Formula & Theory & Unrelaxed work of separation [J/m²] \\
\hline
Rh (110) contact to ML ZrS3 & ML-r2SCAN+rVV10 & 3.53 \\
Sc (0001) contact to ML SnSe2 & ML-r2SCAN+rVV10 & 7.67 \\